Values estimated by a neural network (not simulated directly).

We ran ML-r2SCAN+rVV10 on the VN(100)–h-BN monolayer interface and found that its unrelaxed work of separation W_sep is 0.41 J m⁻². When the Bi(01-12)–antimonene monolayer interface is calculated with ML-r2SCAN+rVV10 with HSE06 band edges (remark: this method failed a lab check), the electron injection barrier is 0.72 eV. When a film of NbAs(001) on Gd2O3(110) is calculated with ML-r2SCAN+rVV10 (remark: this method failed a lab check), the W_sep is 1.86 J m⁻². We ran ML-r²SCAN on Ga3Ni2Hg2 (I4/mmm) and found that its modulus of rigidity is 17.6 GPa. When MoGaB glass (atomic ratio Mo:Ga:B = 51:10:39) is calculated with ML-r²SCAN (remark: a learned potential made the glass), the formation energy E_f is -0.07 eV per atom. When the junction between β-(Al0.75In0.25)2O3 and β-AlIn0.5Ga0.5O3, (−201) orientation, at the in-plane lattice constant of β-Ga2O3 is calculated with an ML model of a dielectric-dependent hybrid+SOC (remark: this method failed a lab check), the VBO (β-Al1.5In0.5O3 − β-AlIn0.5Ga0.5O3) is -0.29 eV. We ran ML-r2SCAN+U on Ba2Ti2Mn3OF15 (C2/c) and found that its hole effective mass mp* is 26.5 mₑ. When the interchange of one Au atom and one Ba atom in Ba4La4Nb3Au3 (P-1) (charge: 0) is calculated with ML-r²SCAN, the ΔE for site exchange of a nearby atom pair is 1.53 eV. When a film of BaGa2Te4(110) (Cccm) on MgBr2(0001), fit 2 is calculated with ML-r2SCAN+rVV10 (remark: this method failed a lab check), the W_sep is 0.13 J m⁻². We ran ML-r²SCAN on the (0001) BaCdAl4O8 surface (P-31m) and found that its ionization potential is 5.34 eV. We ran ML-r2SCAN+rVV10 on Tl3Bi2LuS6 (C2/m) and found that its conduction-band effective mass is 0.272 mₑ. When an AlTc/amorphous Al2O3 gate stack is calculated with ML-r²SCAN (remark: a learned potential made the glass; this method failed a lab check), the metal gate effective work function is 3.95 eV. When an YScO3(110)/Na3P(0001) stack is calculated with ML-r2SCAN+rVV10 with HSE06 band edges, the VBO (YScO3 − Na3P) is -2.56 eV. We ran ML-r2SCAN+rVV10 with HSE06 band edges on a Se_{Bi} center in Bi2Se2Te (R3m) (in the growth limit that most favours this defect) (remark: further charges may be stable) and found that its E_form (EF at midgap) is 1.06 eV. When a BaSnO3(100)/MgAl2Se4(0001) stack is calculated with ML-r2SCAN+rVV10 with HSE06 band edges, the VBO (BaSnO3 − MgAl2Se4) is -1.11 eV. We ran ML-r²SCAN on Co2Si on Si(001), with segregated Ti and found that its interfacial energy per unit area (γ_int) is 0.31 J m⁻². When the junction between AlAsP (50% P) and ZnSe, (001) orientation, at the in-plane lattice constant of GaAs is calculated with ML-HSE06+SOC (remark: this method failed a lab check), the CBO (ZnSe − AlAs0.5P0.5) is 0.10 eV. When amorphous Al58Hf33Si9 oxide is calculated with an ML model of a learned potential, the mass density (ρ) is 4.24 g/cm³. We ran ML-r2SCAN+rVV10 on Ga-terminated Ti2GaC(0001) covered by Sb(0001) (remark: this method failed a lab check) and found that its W_sep is 0.82 J m⁻². When HfTi3C4 (Pm-3m) is calculated with ML-r²SCAN, the ρ(300 K) is 14.2 μΩ·cm. When the (110) Li2PdGa surface (F-43m) is calculated with ML-r²SCAN, the surface energy is 0.96 J m⁻². We ran ML-r²SCAN on the (111) Al2HgS2O2 surface (C2/m) and found that its surface energy is 0.48 J m⁻². We ran ML-r²SCAN on WMo2GaSi5 (C2) and found that its estimated energy band gap is 0.00 eV. When amorphous FeB (atomic ratio Fe:B = 26:74, density 2.267 g/cm³) is calculated with ML-r2SCAN+rVV10 (remark: a learned potential made the glass), the formation energy E_f is 0.20 eV per atom.